According to ML-r2SCAN+rVV10 with HSE06 band edges, the point defect Co_{Cd} in monoclinic Ag2 Cd1 Se3 Si1 Te1 (Cm, #8) (remark: further charges may be stable) has a transition level above valence band (0/-1) of 1.01 eV. At the ML-DD-RSH-CAM level, the point defect Sb_{Se} in orthorhombic Cu1 In1 Se3 Zr1 (Cmcm, #63) (remark: further charges may be stable) shows a transition level above valence band (0/-1) of 0.00 eV. At the ML-HSE06 level, Sb on Mo's site in MoO3 (P21/m) (remark: further charges may be stable) shows a transition level above valence band (0/-1) of 2.19 eV. At the ML-r2SCAN with HSE06 band edges level, the point defect Sn_{As} in monoclinic As2 O9 Zn4 (P21/c, #14) (remark: further charges may be stable) shows a transition level above valence band (0/-1) of 1.17 eV. According to ML-r2SCAN with HSE06 band edges, the point defect V_{Tl} in trigonal O8 P2 Sb1 Tl1 (P-3, #147) (remark: further charges may be stable) has a transition level above valence band (0/-1) of 1.31 eV. At the ML-HSE06 level, B on Si's site in Li2SrSi (P-43m) (remark: further charges may be stable) shows a transition level above valence band (0/-1) of 0.37 eV. According to ML-r2SCAN with HSE06 band edges, K on Ba's site in Ba2Sn (Pnma) (remark: further charges may be stable) has a transition level above valence band (0/-1) of 0.00 eV. According to ML-HSE06, the point defect N_{Te} in cubic Be1 Cd7 Te8 (F-43m, #216) (remark: further charges may be stable) has a transition level above valence band (0/-1) of 0.07 eV. According to ML-r2SCAN with HSE06 band edges, a manganese atom occupying an yttrium lattice site in yttrium oxide (No. 62) (remark: further charges may be stable) has a transition level above valence band (0/-1) of 2.27 eV. At the ML-r2SCAN+rVV10 with HSE06 band edges level, the point defect V_{Te} in tetragonal Mg5 Se4 Te1 (I-4, #82) (remark: further charges may be stable) shows a transition level above valence band (0/-1) of 3.34 eV. At the ML-r2SCAN with HSE06 band edges level, the point defect Cr_{Ca} in trigonal Ba1 Ca2 Mg1 O8 Si2 (P-3, #147) (remark: further charges may be stable) shows a transition level above valence band (0/-1) of 5.82 eV. According to ML-HSE06, the point defect V_{Ca} in tetragonal Ca2 Ge1 Mg2 Si1 (P4mm, #99) (remark: further charges may be stable) has a transition level above valence band (0/-1) of 0.00 eV.